These calculated values have been blurred a little, so none is exact

## BN in F-43m, B vacancy
approximate HSE06 hybrid DFT results
acceptor ionization energy (0/1−): 2.43 eV